A fitted model's guesses (not calculations):

When dilute-limit Cu incorporation in face-centered cubic Pd is calculated with ML-r²SCAN, the heat of solution from its element is -0.19 eV.
When Pr on Li's site in Li4Ta3NbO12 [R3] (in the growth that favours it most) is calculated with ML-r2SCAN with HSE06 band edges (remark: further charges may be stable), the formation energy with Fermi level in mid gap is -1.52 eV.
When TiPd₄Zn₂Pt [P4/mmm, tetragonal] is calculated with ML-r²SCAN, the plasma frequency is 3.40 eV.
When La₈BC₇N₁₆ [Pm3̄n, cubic] is calculated with ML-r²SCAN, the shear modulus is 39.3 GPa.